- NbVFe<sub>4</sub> (2 1 0) surface (F-43m): ML-r²SCAN work function 4.15 eV
- Cs<sub>3</sub>BaMn<sub>8</sub>Te<sub>24</sub> (1 1 0) surface (Cm): ML-r²SCAN+rVV10 work function 4.53 eV
- Eu<sub>2</sub>Pt<sub>2</sub>Cd (0 1 3) surface (Immm): ML-r²SCAN+rVV10 work function 3.11 eV
- zirconium aluminum bismuth nitride Zr₄AlBi₂N₂ (P6₃/mmc), (0001) face: ML-r²SCAN work function 4.22 eV
- Ni<sub>13</sub>Zn<sub>3</sub> (1 0 2) surface (I4/mmm): ML-r²SCAN work function 4.67 eV
- Sc3PuF4 (I41/a), (100) surface: ML-r²SCAN+rVV10 work function 3.01 eV
- YCaBi (I4/mmm), (001) surface: ML-r²SCAN+rVV10 work function 2.41 eV
- Ba<sub>4</sub>ZnGaBi<sub>2</sub>Au<sub>2</sub> (21-30) surface (P6<sub>3</sub>mc): ML-r²SCAN work function 2.55 eV
- Ba<sub>4</sub>In<sub>2</sub>O (1 0 -2) surface (P2<sub>1</sub>/m): ML-r²SCAN+rVV10 work function 2.45 eV
- Ni3Pb (Pm-3m), (210) surface: ML-r²SCAN work function 4.26 eV
- YSc2Ge3Se3 (Pnma), (210) surface: ML-r²SCAN work function 4.03 eV
- CuPt<sub>3</sub> (2 1 1) surface (Pm-3m): ML-r²SCAN work function 5.23 eV
- Sc<sub>4</sub>P<sub>3</sub> (1 0 0) surface (I-43d): ML-r²SCAN+rVV10 work function 3.45 eV
- YRu<sub>2</sub>SiC (1 1 2) surface (Cmcm): ML-r²SCAN+rVV10 work function 4.21 eV
- Ca<sub>5</sub>Au<sub>2</sub>Sb (0 0 1) surface (I4/mcm): ML-r²SCAN+rVV10 work function 3.63 eV
- Th<sub>2</sub>SiH<sub>2</sub>S (20-21) surface (P-6m2): ML-r²SCAN work function 3.30 eV